Learned estimates of DFT results for materials that may not exist (not calculations).

ML-DFT (r2SCAN) run on C4H8ErNO8 in P2_1 finished: r2SCAN-BTE orientationally averaged lattice thermal conductivity at 300 K in the isotopically pure limit = 1.36 W/(m·K)
ML-r2SCAN+rVV10 run on Na4Zr3Mn4As4Se20 in P2_1/m, T/K = 300 finished: isotope-pure lattice thermal conductivity (LTC) = 0.66 W/(m·K)
ML-DFT (r2SCAN) run on RaCa2Y6O12 in P-6 finished: r2SCAN-BTE orientationally averaged lattice thermal conductivity at 300 K in the isotopically pure limit = 3.4 W/(m·K)
ML-r2SCAN+rVV10 run on Au4SiSe4 in I-42m, temperature: 300 finished: r2SCAN-BTE orientationally averaged lattice thermal conductivity at 300 K in the isotopically pure limit = 1.12 W/(m·K)
ML-DFT (r2SCAN) run on SrLu2O4 in Pnma, T/K = 300 finished: isotope-pure lattice thermal conductivity (LTC) = 6.0 W/(m·K)
ML-DFT (r2SCAN) run on Ca3Lu8MgO16 in P1, T/K = 300 finished: isotope-pure lattice thermal conductivity (LTC) = 6.4 W/(m·K)
ML-DFT (r2SCAN) run on Mg3Cu2Si3Ag4S12 in Pmn2_1, T/K = 300 finished: isotope-pure lattice thermal conductivity (LTC) = 0.84 W/(m·K)
ML-r2SCAN+rVV10 run on PtMo2O8 in P4_12_12, T/K = 300 finished: isotope-pure lattice thermal conductivity (LTC) = 3.6 W/(m·K)